ML estimates for known or invented materials

HfN(100)/ML h-BN junction / ML-r2SCAN+rVV10 with HSE06 band edges (remark: this method failed a lab check) / Φ_Bn: 0.75 eV